Surrogate-model predictions

surrogate r2SCAN+rVV10 run on bct In(110) grown on orthorhombic ZrTe5(010) finished: work of separation W_sep = 0.45 J m⁻²
surrogate r2SCAN+rVV10 run on cubic Rb2Se(111) grown on rhombohedral Sb2Te3(0001) finished: work of separation W_sep = 0.2 J m⁻²
surrogate r2SCAN+rVV10 run on cubic BaNbO3(100) grown on rhombohedral Pd20Te7(01-12) finished: work of separation W_sep = 2.01 J m⁻²
surrogate r2SCAN+rVV10 run on P-6m2 MoC(11-20) on I-42d CuBSe2(103) (remark: this method failed a lab check: work of separation) finished: work of separation W_sep = 2.13 J m⁻²
surrogate r2SCAN+rVV10 run on film of Co(0001) on VN(110) (rock salt type) (remark: this method has passed no lab check, and failed one on pairs that react) finished: work of separation W_sep = 3.73 J m⁻²
surrogate r2SCAN+rVV10 run on cubic FeRh(111) grown on hexagonal K3P(0001) (remark: this method failed a lab check: work of separation) finished: work of separation W_sep = 0.95 J m⁻²
surrogate r2SCAN+rVV10 run on trigonal Ta2C(0001) grown on orthorhombic V3B4(112) finished: work of separation W_sep = 5.32 J m⁻²
surrogate r2SCAN+rVV10 run on hexagonal MnSb(10-11) grown on orthorhombic Sr2PdO3(001) (remark: this method failed a lab check: work of separation) finished: work of separation W_sep = 1.04 J m⁻²